- 1L-ZrSe2/Sb(01-12) interface: ML-r2SCAN+rVV10 with HSE06 band edges (remark: this method failed a lab check) electron barrier height 0.23 eV
- 1L-ZrS2/Cu(100) interface: ML-r2SCAN+rVV10 with HSE06 band edges (remark: this method failed a lab check) electron barrier height 0.37 eV
- 1L-WSe2/Sc(0001) interface: ML-r2SCAN+rVV10 with HSE06 band edges (remark: this method failed a lab check) electron barrier height 0.69 eV
- 1L-InSe/Tl(10-10) interface: ML-r2SCAN+rVV10 with HSE06 band edges (remark: this method failed a lab check) electron barrier height 0.07 eV
- 1L-ZrNCl/Ta2Se interface: ML-r2SCAN+rVV10 with HSE06 band edges (remark: this method failed a lab check) electron barrier height 0.16 eV
- monolayer GaS on Rh(100): ML-r2SCAN+rVV10 with HSE06 band edges (remark: this method failed a lab check) electron barrier height 1.05 eV
- 1L-ZrS3/Sn(100) interface: ML-r2SCAN+rVV10 with HSE06 band edges (remark: this method failed a lab check) electron barrier height 0.11 eV
- 1L-MoTe2/Al(100) interface: ML-r2SCAN+rVV10 with HSE06 band edges (remark: this method failed a lab check) electron barrier height 0.63 eV
- 1L-PbI2/Ta2Se interface: ML-r2SCAN+rVV10 with HSE06 band edges (remark: this method failed a lab check) electron barrier height -0.31 eV
- monolayer PtTe2 on ZrTe2: ML-r2SCAN+rVV10 with HSE06 band edges (remark: this method failed a lab check) electron barrier height 0.88 eV
- 1L-PbI2/Mo(110) interface: ML-r2SCAN+rVV10 with HSE06 band edges (remark: this method failed a lab check) electron barrier height 1.05 eV
- 1L-SnO/Ta(111) interface: ML-r2SCAN+rVV10 with HSE06 band edges (remark: this method failed a lab check) electron barrier height 1.83 eV
- 1L-phosphorene/Co(0001) interface: ML-r2SCAN+rVV10 with HSE06 band edges (remark: this method failed a lab check) electron barrier height 0.57 eV
- 1L-phosphorene/Ni(111) interface: ML-r2SCAN+rVV10 with HSE06 band edges (remark: this method failed a lab check) electron barrier height 0.57 eV
- 1L-WSSe (S side down)/TiN(110) interface: ML-r2SCAN+rVV10 with HSE06 band edges (remark: this method failed a lab check) electron barrier height 0.30 eV
- 1L-PdSe2/Ir(100) interface: ML-r2SCAN+rVV10 with HSE06 band edges (remark: this method failed a lab check) electron barrier height 1.02 eV